Estimated by a model fitted to DFT

[surrogate HSE06] 3C-SiC (F-43m), complex of F at a C site and Zn substituting for C: association energy for F_C(+1) + Zn_C(0) → F_C–Zn_C(+1) = 2.91 eV
[ML-predicted HSE06] bulk hexagonal BN, substitutional S on the N site with an interstitial Mn atom as its nearest neighbour: defect-pair binding energy for S_N(0) + Mn_i(0) → S_N–Mn_i(0) = 1.4 eV
[estimated HSE06] diamond-cubic Ge (Fd-3m), Zn at a site normally held by Ge next to a vacant Ge site: fixed-charge binding energy for Zn_Ge(-2) + v_Ge(0) + h⁺ → Zn_Ge–v_Ge(-1) = 1.28 eV
[estimated HSE06] beta-Ga2O3, one Cr atom in an interstitial position next to an interstitial Ga atom (remark: shallow levels aren't counted): transition level above valence band (+5/+4) = 2.21 eV
[ML-r2SCAN] diamond, 0 state of the interstitial Br atom: long-range migration barrier = 4.52 eV
[surrogate HSE06] monoclinic HfO2, Mn interstitial and interstitial N on neighbouring sites (remark: shallow levels aren't counted): -3/-4 charge-state transition energy above the VBM = 5.1 eV
[ML-estimated HSE06] monoclinic ZrO2, As_O-F_O complex (remark: shallow levels aren't counted): ε(+2/0) − E_V = 2.27 eV
[ML-estimated HSE06] cubic In2O3, complex of one O atom in an interstitial position and an interstitial F atom at nearest-neighbour separation: energy released by the reaction F_i(-1) + O_i(+1) → F_i–O_i(0) = 0.73 eV
[estimated HSE06] rutile (TiO2), single As atom replacing O directly beside Nb on the Ti sublattice: binding energy at E_F = mid-gap = -0.03 eV
[ML-HSE06] zinc-blende BAs, complex of an iron atom at an interstitial site and an iron interstitial: charge-conserving binding energy for Fe_i(0) + Fe_i(0) → Fe_i–Fe_i(0) = 0.51 eV
[surrogate HSE06] rutile SnO2, Fe_Sn-C_i complex: binding energy (positive if they attract) (between neutral defects) = 0.95 eV
[ML-HSE06] theta-Al2O3 (C2/m), lanthanum substituting for aluminum paired with a missing aluminum atom (remark: shallow levels aren't counted): transition level above valence band (0/-1) = 1.41 eV